# Estimates from a network trained on simulations for materials that may not exist (not simulated directly)

LiAgGa$_2$Se$_4$(100) slab [#82] by ML-r2SCAN+D4 => surface energy 0.62 J/m²
Pd21B6Sb2 [Fm-3m], (111) surface by an ML model of the study of adsorption in HSE06+D4 (starting from r2SCAN's structures) => adsorption energy of S by HSE06+D4 -1.57 eV
amorphous Ge$_{21}$Si$_{27}$S$_{52}$ by ML-r2SCAN+D3 (remark: a learned potential made the glass) => formation energy -0.36 eV/atom
RbSc$_4$Sb$_2$Te$_{12}$(001) slab [#47] by ML-r2SCAN => surface energy 0.11 J/m²
Pm$\bar{3}$m NdCd(100)/Fm$\bar{3}$m NaF(100) junction by ML-r2SCAN+rVV10 (remark: this method failed a lab check) => work of separation 0.44 J/m²
bilayer YCl2 by ML-r2SCAN+rVV10 (remark: this method failed a lab check) => work of separation 0.189 J/m²
Pnma IrSi(101) on P-3m1 La2O3(0001) by ML-r2SCAN+rVV10 with HSE06 band edges (remark: this method failed a lab check) => electron barrier 2.05 eV
BaCdSiTe$_4$(013) slab [#40] by ML-r2SCAN+rVV10 => ionization potential 5.26 eV
Ir (iridium) [#225], dilute solid solution of antimony by ML-r2SCAN => heat of solution from its element 1.31 eV
La$_{12}$Ga$_{32}$Pd$_9$Pt$_3$ [#139] by ML-r2SCAN => predicted band gap 0.00 eV
P6$_3$/mmc NbSe$_2$(0001)/R$\bar{3}$c InF$_3$(01$\bar{1}$2) junction by ML-r2SCAN+rVV10 (remark: this method failed a lab check) => work of separation 0.25 J/m²
monolayer PtS$_2$ in contact with Cu(110) by ML-r2SCAN+rVV10 => unrelaxed work of separation 1.43 J/m²
CuInZrSeS$_2$ [#63], indium interstitial by ML-HSE06 (remark: further charges may be stable) => transition level above valence band (+1/0) 0.90 eV
crystalline HfN on amorphous ZrO2 with 4.5 O/nm² between them by ML-r2SCAN (remark: a learned potential made the glass) => unrelaxed work of separation 5.53 J/m²
HfO$_2$–MgTa interface by ML-r2SCAN (remark: a learned potential made the glass; this method failed a lab check) => effective work function 3.30 eV
cyclotriborazane (B$_3$N$_3$H$_{12}$), (211) surface plane, from the bulk band edges by ML-HSE06 => ionization potential 7.82 eV